Calculated results with some random noise added

1. monoclinic HfO2, Y-vacancy pair (Y(Hf)–V(O)): approximate DFT-HSE06 transition level above valence band (-1/-2) 5.3 eV